Machine-learning estimates, not calculations

{"compound": "monoclinic hafnium(IV) oxide", "space_group": "P2_1/c", "system": "complex of a Nb-for-Hf substitution and a Nb-for-Hf substitution", "method": "ML-predicted HSE", "complex binding energy for (Nb_Hf-Nb_Hf)[+] from Nb_Hf[0] + Nb_Hf[+] (energy cost of separating the pair) [eV]": 0.11}